ML-r2SCAN+rVV10 predicts that a film of platinum (100) [Fm3̄m] on cadmium germanium arsenide (100) [I4̄2d] (remark: this method failed a lab check) has a work of interfacial separation of 3.19 J m-2.
ML-r2SCAN+rVV10 predicts that a film of LaPb₃ (100) [Pm3̄m] on tungsten diselenide (0001) [P6₃/mmc] (remark: this method failed a lab check) has a work of interfacial separation of 0.61 J m-2.
ML-r2SCAN+rVV10 predicts that Fm-3m Au(111) on Fm-3m Co2MnSi(110) (remark: this method failed a lab check) has a work of interfacial separation of 3.05 J m-2.
ML-r2SCAN+rVV10 predicts that I4/mmm SnF4(001) on P63/mmc BN(0001) (remark: this method failed a lab check) has a work of interfacial separation of 0.16 J m-2.
ML-r2SCAN+rVV10 gives a film of AuSn₄ (001) [Ccce] on rhodium (100) [Fm3̄m] (remark: this method failed a lab check) a work of interfacial separation of 3.53 J m-2.
ML-r2SCAN+rVV10 predicts that a film of carbon (0001) [P6₃/mmc] on iridium trifluoride (101̄) [P2₁/c] (remark: this method failed a lab check) has a work of interfacial separation of 0.41 J m-2.
ML-r2SCAN+rVV10 predicts that a film of indium nitride (101̄0) [P6₃mc] on AlInP₂ (001) [P4̄m2] [zincblende (100)] (remark: this method failed a lab check) has a work of interfacial separation of 1.61 J m-2.
ML-r2SCAN+rVV10 predicts that P4/mmm CuAu(001) on F-43m BeS(110) (remark: this method failed a lab check) has a work of interfacial separation of 1.13 J m-2.
ML-r2SCAN+rVV10 predicts that a film of tantalum diboride (0001) [P6/mmm] on PtCoO₂ (011̄2) [R3̄m] (remark: this method failed a lab check) has a work of interfacial separation of 4.25 J m-2.
ML-r2SCAN+rVV10 gives P-3m1 SrMg2As2(0001) on F-43m InSb(111)A (remark: this method failed a lab check) a work of interfacial separation of 0.78 J m-2.
ML-r2SCAN+rVV10 gives a film of titanium digermanide (111) [Fddd] on copper vanadium selenide (110) [P4̄3m] (remark: this method failed a lab check) a work of interfacial separation of 0.88 J m-2.
ML-r2SCAN+rVV10 predicts that a film of cadmium telluride (110) [F4̄3m] on SrMg₂N₂ (0001) [P3̄m1] (remark: this method failed a lab check) has a work of interfacial separation of 0.52 J m-2.